# ML estimates (not simulated directly)

With ML-r2SCAN+rVV10 with HSE06 band edges, we obtain for Pnma Co2Si(001) on P-3m1 SrMg2Bi2(0001) (remark: this method failed a lab check) an electron barrier height of 0.51 eV. With ML-HSE06, we obtain for Cs6 O1 Po2 (Cm, no. 8) an estimated energy gap of 2.21 eV. With ML-r2SCAN, we obtain for a ZrIr<sub>2</sub>/GaN (000-1) Schottky contact an areal energy density of the interface of 1.13 J m⁻². Calculations on the (101) surface of Cs2AgBiBr6 (P1) with ML-r2SCAN+rVV10 yield an ionization potential (IP) of 5.99 eV. Calculations on In2 La4 O3 Pd2 Y4 (R3m, no. 160) with ML-r2SCAN yield a formation energy of -1.65 eV/atom. Calculations on the point defect Mg<sub>Al</sub> in Ag2 Al1 In1 O4 (P-3m1, no. 164) with ML-r2SCAN with HSE06 band edges (remark: further charges may be stable) yield a (0/−) acceptor level above the valence band of 0.29 eV. Calculations on the β-Al<sub>1.25</sub>In<sub>0.25</sub>Ga<sub>0.5</sub>O<sub>3</sub>/β-Al<sub>0.5</sub>In<sub>0.25</sub>Ga<sub>1.25</sub>O<sub>3</sub> heterojunction, coherently strained to (−201)-oriented β-Al<sub>1.25</sub>In<sub>0.25</sub>Ga<sub>0.5</sub>O<sub>3</sub> with an ML model of a dielectric-dependent hybrid + SOC (remark: this method failed a lab check) yield a conduction-band offset (β-Al<sub>0.5</sub>In<sub>0.25</sub>Ga<sub>1.25</sub>O<sub>3</sub> minus β-Al<sub>1.25</sub>In<sub>0.25</sub>Ga<sub>0.5</sub>O<sub>3</sub>) of -0.50 eV. With ML-r2SCAN, we obtain for Fe2 Nd3 Ni16 Sc3 (R-3m, no. 166) a K<sub>0</sub> of 140 GPa. With ML-r2SCAN+rVV10 with HSE06 band edges, we obtain for the point defect V<sub>Ag</sub> in Ag1 Cu1 Se4 Si1 Zn1 (I-4, no. 82) (remark: further charges may be stable) a (0/−) acceptor level above the valence band of 0.06 eV. With ML-r2SCAN, we obtain for Ga4 Ir1 Rh3 Sr2 (P-4m2, no. 115) a ħω_p of 3.54 eV. Calculations on Cs3NbTeMoSe3O2 (P-1) with ML-r2SCAN+rVV10 yield a shear modulus of 8.2 GPa. Calculations on a Ba1 La2 O5 Te1(1 0 0) slab (P4/mbm, no. 127) (from the bulk band edges) with ML-r2SCAN yield an ionization potential (IP) of 3.30 eV. Calculations on Ru2Si on GaN(000-1) with ML-r2SCAN yield an areal energy density of the interface of 1.91 J m⁻². Calculations on the Sb<sub>2</sub>Te<sub>3</sub> monolayer/TaN (100) interface with ML-r2SCAN+rVV10 with HSE06 band edges (remark: this method failed a lab check) yield an electron barrier height of -0.36 eV. With ML-r2SCAN+rVV10, we obtain for H1 Pb1 S1 (P2<sub>1</sub>/c, no. 14) a K<sub>0</sub> of 23.2 GPa. With ML-r2SCAN, we obtain for Y13Si3Sn4B2 (P6mm) an estimated energy gap of 0.00 eV. With ML-r2SCAN, we obtain for YLF (YLF) a κ<sub>L</sub> (avg., isotopically pure, 300 K, r2SCAN-BTE) of 5.9 W/(m K). Calculations on amorphous Ta<sub>19</sub>Zr<sub>9</sub>Si<sub>2.1</sub>O<sub>69.8</sub> with ML-r2SCAN+rVV10 (remark: a learned potential made the glass) yield an elastic modulus of 99 GPa. Calculations on ordered Mg<sub>0.5</sub>Hg<sub>0.5</sub>In (P4/mmm, no. 123) with ML-r2SCAN yield a bulk resistivity at room temperature of 10.0 μΩ-cm. With an ML model of the study of a defect (r2SCAN, against HSE06's band edges), we obtain for the point defect H<sub>i</sub> in Hf7 O16 W1 (Cmmm, no. 65) (remark: further charges may be stable) a defect formation energy E<sub>f</sub> (E<sub>F</sub> at midgap, most favorable chemical potentials) of 1.14 eV. With ML-HSE06, we obtain for an Ag1 Se4 Tl1 Zn2(1 0 1) slab (I-42m, no. 121) (from the bulk band edges) an ionization potential (IP) of 5.97 eV. Calculations on Ba4 H14 Mg3 (P-62m, no. 189) with ML-r2SCAN yield an electron band mass of 0.95 m₀. Calculations on Bi6 Ca1 Y5 (C2/m, no. 12) with ML-r2SCAN yield a K<sub>0</sub> of 54 GPa. Calculations on C15 MgCu<sub>2</sub> (110) on top of fcc Cu (100), fit 4 with ML-r2SCAN+rVV10 (remark: this method failed a lab check) yield an interface separation energy of 3.09 J m⁻².